Machine-learning estimates, not calculations

Crystal	Space group	System	Method	Result
CdTe	-	Ge_i^0, zinc-blende	surrogate r2SCAN	migration barrier 0.56 eV
zinc-blende ZnS	-	Li interstitial carrying total charge +1	estimated r2SCAN	migration barrier 0.58 eV
Si3N4	P63/m	interstitial Pt diffusion, β-phase, charge +2	surrogate r2SCAN	kinetic barrier to long-range diffusion 0.61 eV
litharge-type SnO	-	Si_O with a neighbouring V_O carrying total charge -2	estimated HSE06	kinetic barrier to long-range diffusion 2.52 eV